Rough figures, taken from calculations and perturbed at random.

In this work, the hole barrier for the AlGaN<sub>2</sub>(000-1)–palladium diarsenide interface (remark: this method failed its lab check) at the approximate r2SCAN with HSE06 band edges level is about 1.28 eV.
For the Ga<sub>2</sub>AsP(110)–Pt<sub>3</sub>In interface (remark: this method failed its lab check), the electron barrier expected from approximate r2SCAN with HSE06 band edges is 1.59 eV.
According to approximate HSE, the metastable transition level above valence band (+1/0) for the C–vacancy complex (C<sub>As</sub>–V<sub>As</sub>) in gallium(III) arsenide equals 0.3 eV.
Within approximate r2SCAN (Ansatz, relaxing), the segregation energy per defect for a Σ17(410) grain boundary in Cu with O at interstitial sites 1 and 2 comes to about -1.5 eV.
As for ruthenium diantimonide (110) (Pnnm) on a RbHoSe<sub>2</sub>(10-14) (R-3m) substrate (remark: 4f levels left out), the conduction offset (film less substrate) with approximate r2SCAN+rVV10 with HSE06 band edges comes out at about -1.3 eV.
What does approximate HSE06 (Ansatz, unrelaxed, k points: 2) give for the segregation energy from the bulk of Al_Ge at the a-Ti<sub>0.62</sub>(Si,Ge)0.38/Si<sub>0.5</sub>Ge<sub>0.5</sub> contact (plane 3, site 4, 3 Ge + 1 Si neighbours, sample 2)? -0.71 eV.
The approximate r²SCAN segregation energy (from the interior of In0.25Ga0.75As) for Fe replacing Ga or In at the interface of In<sub>0.25</sub>Ga<sub>0.75</sub>As grown on GaAs(001) (1.56×10¹⁴ per cm²) is about -0.1 eV.
Result for the N–N complex (N<sub>O</sub>–N<sub>O</sub>) in o-hafnia (Pca2<sub>1</sub>), approximate PBE0 level, binding energy (positive if they attract) (N_O(+1) + N_O(+1) → N_O–N_O(+2)): about 2.81 eV.
Approximate HSE | the Ga–vacancy complex (Ga<sub>Si</sub>–V<sub>C</sub>) in 4H-silicon carbide (P6<sub>3</sub>mc) | binding energy (positive if they attract) (Fermi level at mid-gap) | about 2.1 eV
